Neural-network predictions for possibly hypothetical materials (not first-principles results)

When monoclinic MgCuGe₂O₆ (space group C2/c, #15) is calculated with ML-DFT-r2SCAN, the ionic dielectric constant ε_ion is 4.8. We ran ML-DFT-r2SCAN on monoclinic BeGeNSb (space group Cc, #9) and found that its ionic dielectric constant ε_ion is 2.27. We ran ML-DFT-r2SCAN on rhombohedral Ga₂LiRbCs₄F₁₂ (space group R3̄m, #166) and found that its ionic dielectric constant ε_ion is 5.3. We ran ML-r²SCAN and r²SCAN+rVV10 on Cs5InTe4 (space group I222) and found that its ionic dielectric constant ε_ion is 3.26. When monoclinic TiRb₂P₂S₆ (space group P2₁/c, #14) is calculated with ML-r²SCAN+rVV10 and HSE06, the ionic dielectric constant ε_ion is 4.7. We ran ML-DFT-r2SCAN on trigonal Pb₂MoTl₂Mg₂La₂O₈ (space group P3, #143) and found that its ionic dielectric constant ε_ion is 23.5. We ran ML-DFT-r2SCAN on monoclinic In₂Li₂SiS₆ (space group Cc, #9) and found that its ionic dielectric constant ε_ion is 4.07. When monoclinic TmSbS₄ (space group P2₁/c, #14) is calculated with ML-r²SCAN and r²SCAN+rVV10, the ionic dielectric constant ε_ion is 8.0. We ran ML-r²SCAN and r²SCAN+rVV10 on monoclinic ordered Ba₃Sb₀.₅P₁.₅ (space group P2₁/m, #11) and found that its ionic dielectric constant ε_ion is 9.6. We ran ML-r²SCAN and r²SCAN+rVV10 on orthorhombic Sn₂SrSe₄ (space group Pnma, #62) and found that its ionic dielectric constant ε_ion is 7.6. We ran ML-DFT-r2SCAN on PbZnOCl2 (space group P21/c) and found that its ionic dielectric constant ε_ion is 10.0. When cubic Al₂HgO₄ (space group Fd3̄m, #227) is calculated with ML-DFT-r2SCAN, the ionic dielectric constant ε_ion is 8.7. We ran ML-DFT-r2SCAN on Sr4NbSbO9 (space group Pm) and found that its ionic dielectric constant ε_ion is 17.2. When orthorhombic In₂BaO₄ (space group Pnma, #62) is calculated with ML-DFT-r2SCAN, the ionic dielectric constant ε_ion is 9.6. We ran ML-r²SCAN+U and HSE06 on SrMnAs2S8O8 (space group Pmm2) and found that its ionic dielectric constant ε_ion is 3.87. We ran ML-r²SCAN and r²SCAN+rVV10 on monoclinic Ga₁₂Rb₄Ge₃Te₅As₆ (space group P2₁, #4) and found that its ionic dielectric constant ε_ion is 3.53. When FeGeF7 (space group Imma) is calculated with ML-r²SCAN+U and HSE06, the ionic dielectric constant ε_ion is 3.93. We ran ML-DFT-r2SCAN on rhombohedral GaAlMg₂P₂S₂ (space group R3m, #160) and found that its ionic dielectric constant ε_ion is 2.77. We ran ML-r²SCAN and r²SCAN+rVV10 on rhombohedral ordered Ba₀.₅Sr₀.₅S (space group R3̄m, #166) and found that its ionic dielectric constant ε_ion is 7.0. We ran ML-DFT-r2SCAN on rhombohedral ordered Mg₀.₈Hg₀.₂S (space group R3m, #160) and found that its ionic dielectric constant ε_ion is 3.75. When K2Ce2Zn9Ga6S23 (space group P-1) is calculated with ML-DFT-r2SCAN, the ionic dielectric constant ε_ion is 6.5. When orthorhombic GaLuSr₂S₅ (space group Cmc2₁, #36) is calculated with ML-DFT-r2SCAN, the ionic dielectric constant ε_ion is 7.3. We ran ML-DFT-r2SCAN on hexagonal K₃AsO₄ (space group P6₃, #173) and found that its ionic dielectric constant ε_ion is 3.94. When K2CdPb (space group Cmcm) is calculated with ML-DFT-r2SCAN, the ionic dielectric constant ε_ion is 5.5.